The numbers that follow are not calculations or measurements: all are machine-learned estimates of what the specified method would give. Some random noise has been added.

Surrogate r²SCAN predicts the film-substrate work of separation (including relaxation, with the impurity remaining on the surface where it is more stable) for rock salt-structured ZrC(110) covered first with 4.8e14 Cl atoms per square centimetre and then with In(101) (remark: not checked against measurements) to be about 1.09 J m-2.
Surrogate HSE binding energy for neutral pair from neutral constituents (positive if bound) for the complex formed by interstitial Cr and interstitial Fe in germanium: about 2.0 eV.
In surrogate r2SCAN+rVV10, the relaxed work of separation associated with Tl(0001) deposited over 1.3e15 atoms/cm² of S on ruthenium diboride-structured OsB2(110) (remark: this method has passed no lab check, and failed one on pairs that react) is 1.10 J m-2.
With exchange and correlation described by surrogate HSE, the binding energy of the complex (neutral defects, energy released on pairing) for Ba on Ge's site next to Cr on Ge's site in diamond-cubic Ge (Fd-3m) is 1.3 eV.
For the C_Si substitutional defect in the interfacial region of La4Rh3/Si(111) (remark: an idealized interface), surrogate r²SCAN gives the bulk-to-interface segregation energy as about -1.0 eV.
For an extra C atom between lattice sites at the boundary between SiGe(001) and a film of WSi2 (MoSi2 type) (remark: an idealized interface), we find the surrogate r²SCAN solute segregation energy (energy with the dopant at its preferred interface site less that with it in the semiconductor) to be about -2.5 eV.
In surrogate HSE, the binding energy (neutral defects, > 0 is attractive) associated with the W(Si)-W(i) associate in Si is 2.1 eV.
Note on a single Ga atom replacing Ge sitting between the ZrGe film and the Ge(001) surface (remark: an idealized interface): minimum segregation energy (interface minus semiconductor interior, at the most favourable site) with surrogate r²SCAN is -0.3 eV.
Our surrogate HSE estimate of the total complex binding energy (summed formation energies of the neutral constituents minus that of the neutral cluster) for a vacancy decorated with one N and two Ga on adjacent substitutional sites in diamond-cubic Ge (Fd-3m) is 2.8 eV.
According to surrogate r²SCAN, the best-site segregation energy for an interface between HfGe and Si(111) containing Al at an interstitial site (remark: an idealized interface) equals about -2.44 eV.
Note on a single Co interstitial at the plane of contact between Au and Ge(110) (remark: an idealized interface): minimum segregation energy (interface minus semiconductor interior, at the most favourable site) with surrogate r²SCAN is -1.65 eV.
Applied to the defect in elemental silicon-I made by adding a single Cr interstitial to a single Se4V defect, surrogate HSE gives the capture energy (drop in energy on adding one neutral interstitial to the neutral cluster) as 0.1 eV.
The work of separation (relaxed, with the impurity staying on whichever surface gives the lower energy) that surrogate r2SCAN+rVV10 assigns to Ru(0001) on matlockite-structured BiOCl(001) with 7.9 Mg atoms per square nanometre trapped beneath the film (remark: this method failed a lab check: a work of adhesion's change between two substrates) is about 0.9 J m-2.
As for C40-structured TaSi2(11-21) covered first with N at an areal density of 2.6 nm^-2 and then with In(101) (remark: not checked against measurements), the relaxed adhesion energy (work per area to split the interface, minimized over which surface keeps the impurity) with surrogate r²SCAN comes out at 1.2 J m-2.
